Estimates, from a fitted model

# ML-estimated volume per atom [Å³ per atom]; ML-estimated Young's modulus [GPa]; ML-estimated melting point [K]; ML-estimated characteristic Debye temperature [K]; ML-estimated enthalpy of formation [eV/atom]
Cs0.03Li0.97VN2O8, 12.29 33.0 529 317 -1.0
RbH2SeNO3, 14.51 25.1 597 228 -1.0
Er3SiSe2N3, 17.55 140 2047 306 -1.9
Ba4KNb3O12, 15.44 132 1823 369 -3.1
C6O, 9.78 135 1356 675 -0.14
Sr2Ca2As2O, 24.6 90 1787 314 -1.9
HoMn6Se4O9F7, 14.14 75 1202 339 -2.1
Dy9Cu10Ge10, 18.50 143 1626 345 -0.67
Se3BrO, 26.3 18.9 417 145 -0.26
Rb3Cd13SnP11, 24.9 54 1087 224 -0.31
Gd5Mo18O28, 12.23 194 1869 437 -2.2
MnAsH7CNO5, 9.83 34.2 588 336 -1.0
CsAl5S8, 24.1 43.8 1385 289 -1.5
BaCe2CoO5, 14.85 137 2045 335 -3.1
PdCr5, 12.92 216 1739 451 0.05
Ba5SmSb3F4, 29.0 54 1524 209 -2.6
KCd2HSe2O7, 14.77 48.4 962 263 -1.3
CuAu2S4, 20.0 50 830 200 -0.09
K12Y8Ag2PdO20, 16.80 91 1459 357 -2.5
TlH2ClO5, 12.86 26.0 493 206 -0.50
Zn0.4Mg0.6Te (space group P6_3mc, no. 186), 31.0 40.8 1317 201 -0.9
In2Rh, 19.42 129 1220 267 -0.41
Y9Sb5O5, 22.4 99 2131 282 -2.4
GeYb, 22.5 94 1538 237 -0.8
La3In0.3Ga0.7CoS7, 22.7 70 1622 270 -1.8
CaB2F7.9Cl0.1, 12.77 40.0 555 338 -3.4
F7NbRb2, 17.26 27.9 709 209 -3.3
Na3NbPCO7, 13.19 64 1064 391 -2.3
Cs3CdNiCl7, 29.7 23.9 876 168 -1.8
AlSiH9C3Br2O, 13.44 15.0 429 233 -0.58
SrBO2Br4, 25.0 22.3 665 166 -1.7
VH7O6, 8.99 34.1 442 384 -1.3